Q: What does ML-r2SCAN give for Mg2Zn2SiAs4 (#160) (remark: without LO-TO splitting)?
A: The ω_max(Γ) is 377 cm-1.

Task: estimate the ML-HSE06 on a learned potential's paths result for manganese vacancy diffusion in MnSiS3 (#2) (ion charge: 2, path: the easiest).
Answer: migration barrier 0.83 eV